Machine-learning estimates, not calculations

ML-estimated r2SCAN+rVV10 run on P63/mmc V2AlC(0001) on P21/c MoO2(100) finished: work of separation = 3.75 J/m²
ML-estimated r2SCAN+rVV10 run on Nb2Se3 (10-1) (P2_1/m) grown on ZnTe (110) (F-43m) (remark: this method failed a lab check: work of separation) finished: work of separation = 0.25 J/m²
ML-estimated r2SCAN+rVV10 run on P63/mmc Mg(10-10) on 4H SiC(10-10) (remark: this method failed a lab check: work of separation) finished: work of separation = 2.5 J/m²
ML-estimated r2SCAN+rVV10 run on ZrW2 (100) (Fd-3m) grown on Ni3Sn4 (001) (C2/m) finished: work of separation = 3.41 J/m²
ML-estimated r2SCAN+rVV10 run on baddeleyite-type ZrO2 (001)–Mg (0001) interface (remark: this method failed a lab check: a work of adhesion's change between two substrates) finished: work of separation = 1.01 J/m²
ML-estimated r2SCAN+rVV10 run on Pm-3m LaCd(111) on P63/mmc C(0001) finished: work of separation = 0.84 J/m²
ML-estimated r2SCAN+rVV10 run on R-3m SmSI(0001) on F-43m GaP(100) finished: work of separation = 0.23 J/m²
ML-estimated r2SCAN+rVV10 run on P6222 NbGe2(0001) on Fm-3m La(111) finished: work of separation = 2.8 J/m²
ML-estimated r2SCAN+rVV10 run on NbRuSb (100) (F-43m) grown on Ca4P2O (001) (I4/mmm) finished: work of separation = 1.7 J/m²
ML-estimated r2SCAN+rVV10 run on TiRe (100) (Pm-3m) grown on GaN (10-10) (P6_3mc) (remark: this method failed a lab check: work of separation) finished: work of separation = 2.99 J/m²
ML-estimated r2SCAN+rVV10 run on Nb3Au (100) (Pm-3n) grown on LaH2 (110) (Fm-3m) finished: work of separation = 1.97 J/m²
ML-estimated r2SCAN+rVV10 run on Zr5Si3 (0001) (P6_3/mcm) grown on Sb2TeSe2 (0001) (R3m) (remark: this method failed a lab check: work of separation) finished: work of separation = 2.29 J/m²
ML-estimated r2SCAN+rVV10 run on V3Sb (110) (Pm-3n) grown on K2SnCl6 (110) (Fm-3m) (remark: this method failed a lab check: work of separation) finished: work of separation = 2.15 J/m²
ML-estimated r2SCAN+rVV10 run on PtCoO2 (0001) (R-3m) grown on SrPd5 (0001) (P6/mmm) finished: work of separation = 4.54 J/m²
ML-estimated r2SCAN+rVV10 run on PtSn (10-11) (P6_3/mmc) grown on BiSe2 (10-1) (C2/m) (remark: this method failed a lab check: work of separation) finished: work of separation = 1.42 J/m²
ML-estimated r2SCAN+rVV10 run on AlAs (110) (F-43m) grown on CdSnP2 (110) (I-42d) finished: work of separation = 1.79 J/m²
ML-estimated r2SCAN+rVV10 run on MnPt (101) (P4/mmm) grown on Re (0001) (P6_3/mmc) finished: work of separation = 4.64 J/m²
ML-estimated r2SCAN+rVV10 run on Fm-3m LaH2(111) on Pnnm RuAs2(010) (remark: this method failed a lab check: work of separation) finished: work of separation = 1.93 J/m²
ML-estimated r2SCAN+rVV10 run on RuO2 (110)–Be (0001) interface (remark: this method has passed no lab check, and failed one on pairs that react) finished: work of separation = 3.87 J/m²
ML-estimated r2SCAN+rVV10 run on NbB2 (10-11) (P6/mmm) grown on NiSb2 (010) (Pnnm) finished: work of separation = 1.34 J/m²
ML-estimated r2SCAN+rVV10 run on Im-3m Na(110) on Pm-3m ScPd3(110) finished: work of separation = 1.83 J/m²
ML-estimated r2SCAN+rVV10 run on CaTi2O4 (021) (Cmcm) grown on IrO2 (101) (P4_2/mnm) finished: work of separation = 4.48 J/m²
ML-estimated r2SCAN+rVV10 run on Ta2Ni (211) (I4/mcm) grown on WB (112) (I4_1/amd) finished: work of separation = 5.68 J/m²
ML-estimated r2SCAN+rVV10 run on HoRh (110) (Pm-3m) grown on Ta (110) (Im-3m) finished: work of separation = 3.97 J/m²